Estimates for ideal, clean interfaces

crystal; theory; remark; result
Cmcm Pd3S(111) on P4/mmm BaNb4O6(001); ML-r2SCAN+rVV10; -; work per unit area to separate the interface into two free surfaces 1.5 J/m²
tetragonal WSi2(110)/cubic HfN(100) interface; ML-r2SCAN+rVV10; -; work per unit area to separate the interface into two free surfaces 2.8 J/m²
P63mc ZnO(10-10) on Pm-3m BaSnO3(100); ML-r2SCAN+rVV10; -; work per unit area to separate the interface into two free surfaces 1.5 J/m²
In(101) on N-ended Ti3AlN(001) (antiperovskite structure); ML-r2SCAN+rVV10; this method has passed no lab check, and failed one on pairs that react; reversible work per unit area to separate the interface into two free surfaces 1.8 J/m²
hexagonal WN(10-10)/hexagonal CdSe(0001)A interface; ML-r2SCAN+rVV10; this method failed a lab check: work of separation; work per unit area to separate the interface into two free surfaces 0.4 J/m²
tetragonal Ti4O5(100)/tetragonal TaMoN(001) interface; ML-r2SCAN+rVV10; -; work per unit area to separate the interface into two free surfaces 2.1 J/m²
cubic FeCo(110)/η′-Cu6Sn5(100) interface; ML-r2SCAN+rVV10; -; work per unit area to separate the interface into two free surfaces 2.8 J/m²
hcp Lu(10-11)/orthorhombic YGe(001) interface; ML-r2SCAN+rVV10; -; work per unit area to separate the interface into two free surfaces 2.1 J/m²